# Neural-network predictions for real and hypothetical materials (not simulated directly)

## ScPS4 (2L)
ML-r²SCAN+rVV10 results
remark: this method failed a lab check
work of separation: 0.229 J/m²

## (110) AlInNi2 surface [Fm-3m, no. 225]
an ML model of the study of adsorption in HSE06 (starting from r²SCAN's structures) results
adsorption energy of HCOO by HSE06: -1.77 eV

## Cs8Th2Zr2Ti11GeO35Te [P1]
ML-G0W0 with spin-orbit coupling results
estimated band gap: 3.99 eV

## (150) Ag18Cu11Nb3O6S24 surface [Cmce, no. 64]
ML-RPBE results
adsorption energy of O by RPBE: 1.74 eV